The following values are all machine-learning estimates of the named functional's results, rather than calculations or measurements. Some random noise has been added.

Estimated r2SCAN+rVV10 work of adhesion (energy per area to part the interface into relaxed surfaces, leaving the impurity where the energy is lower) for the Co(0001)/X2 oxyorthosilicate-type Y2SiO5(-111) stack with 10.6 atoms/nm² of S between the layers (remark: this method failed a lab check: a work of adhesion's change between two substrates): about 0.4 J/m2.
In the case of the interface between Pt(001) and berlinite-type GaPO4(01-12) containing S at a dose of 5.2e14 cm^-2 (remark: this method failed a lab check: a work of adhesion's change between two substrates), the relaxed separation energy per unit area from estimated r2SCAN+rVV10 is 0.4 J/m2.
The estimated r2SCAN interfacial work of separation for the Ag(001)-on-Ta-ended TaN(0001) (ε-TaN structure) interface carrying F at a coverage of 1.07 ML (remark: not checked against measurements) is 0.2 J/m2.
Going by estimated r2SCAN, the relaxed work of separation for the Ir(111)/ZrO2(111) (baddeleyite structure) boundary decorated with N at an areal density of 7.1 nm^-2 (remark: not checked against measurements) should be 0.2 J/m².
Estimated r2SCAN+rVV10 | Nb(110) deposited over 2.3 Al atoms per square nanometre on TiN(110) (rock salt structure) (remark: this method has passed no lab check, and failed one on pairs that react) | relaxed separation work (lower of the values for leaving the impurity on the film or on the substrate) | 3.7 J/m²
Q: What is the estimated r2SCAN+rVV10 relaxed separation work (lower of the values for leaving the impurity on the film or on the substrate) for the TiN(001)/La-ended X1 oxyorthosilicate-type La2SiO5(010) interface with 6.5 atoms/nm² of C (remark: this method failed a lab check: a work of adhesion's change between two substrates)? A: 0.8 J/m2.
Checked the estimated r2SCAN work of separation (relaxed separated slabs minus the joined interface, per unit area, with the impurity on its preferred side) for the Ag(111)/RuO2(110) (rutile structure) interface with 7.7 atoms/nm² of O (remark: not checked against measurements) and got about 1.3 J/m².
Estimated r2SCAN+rVV10 | Nb(110) on Ta2C(01-11) (anti-CdI2 structure) with 0.92 ML of Cr between them (remark: this method has passed no lab check, and failed one on pairs that react) | relaxed work of adhesion | 4.41 J/m2
Entry for W(110) on rock salt-type ZrN(001) with H at a coverage of 0.17 ML trapped beneath the film (remark: this method has passed no lab check, and failed one on pairs that react): estimated r2SCAN+rVV10 relaxed interfacial work of separation = about 3.03 J/m2.
Going by estimated r2SCAN+rVV10, the relaxed film-substrate work of separation for the Cr(110)/baddeleyite-type ZrO2(111) junction incorporating 4.0 Zr atoms per square nanometre (remark: this method failed a lab check: a work of adhesion's change between two substrates) should be about 0.98 J/m2.
Density functional theory with estimated r2SCAN+rVV10 puts the relaxed separation energy per unit area for Bi(0001) on B-ended aluminium diboride-type ZrB2(0001) with 9.8 Zr atoms per square nanometre between them (remark: this method has passed no lab check, and failed one on pairs that react) at 3.19 J/m2.
Within estimated r2SCAN, the film-substrate work of separation (including relaxation, with the impurity remaining on the surface where it is more stable) for Al(001) in contact with SrVO3(110) (cubic perovskite structure) across an interface containing 1.1e15 C atoms per square centimetre (remark: not checked against measurements) comes to about 1.2 J/m².
[estimated r2SCAN+rVV10] The relaxed film-substrate work of separation for a layer of In(101) on a substrate of tetragonal zirconia-type HfO2(101) with 3.6 O atoms per square nanometre sandwiched between them (remark: this method failed a lab check: a work of adhesion's change between two substrates) is about 1.2 J/m².
The relaxed separation energy per unit area obtained with estimated r2SCAN for the Ta(110)/baddeleyite-type HfO2(-111) interface after the addition of N at a dose of 4.6e14 cm^-2 (remark: not checked against measurements) is about 1.3 J/m².
For the film-substrate work of separation (including relaxation, with the impurity remaining on the surface where it is more stable) of the Ca(111)/TiSi(210) (FeB structure) interface with B at an areal density of 2.1 nm^-2 (remark: this method has passed no lab check, and failed one on pairs that react), estimated r2SCAN+rVV10 yields 2.24 J/m2.
With the estimated r2SCAN functional, the relaxed work of adhesion for the Al(001)/Ti-ended TiB2(0001) (aluminium diboride structure) stack with 8.4 S atoms per square nanometre between the layers (remark: not checked against measurements) works out to 0.6 J/m2.
